compound & space group & case & method & remark & result \\
\hline
Pd$_2$Se & Pnnm, #58 & neutral Se monovacancy (V$_{\mathrm{Se}}$), Se-rich & ML-DFT-r2SCAN & - & formation energy 2.0 eV \\
LiGe & P4/mmm & (102) surface & ML-r2SCAN+rVV10 & - & surface energy per unit area 0.7 J m-2 \\
amorphous SiO2/HfO2 with an oxide layer of Sm & - & - & ML-DFT-r2SCAN & a learned potential made the glass; this method failed a lab check; the HfO2 is largely crystalline & gate threshold voltage shift -0.49 V \\
Ca$_{12}$PoS$_2$F$_{18}$ & C2/m, #12 & - & ML-r2SCAN+rVV10 & - & bulk modulus 67 GPa \\
BiRb$_2$CsBr$_6$ & P2$_1$/c, #14 & - & ML-r2SCAN+rVV10 & - & hole effective mass 9 mₑ \\
In$_6$Rh$_4$Ca & I$\bar{4}$2m, #121 & - & ML-DFT-r2SCAN & - & estimated electronic band gap 0.0 eV \\
Ca$_5$CsCl$_{11}$ & C2/m, #12 & (1 1 $\bar{1}$) slab, from the bulk band edges & ML-r2SCAN+rVV10 & - & E$_{vac}$ − E$_{VBM}$ 7.6 eV \\
amorphous Sb11As16Te73 & - & - & ML-r2SCAN+rVV10 & a learned potential made the glass & Young's modulus E 20 GPa \\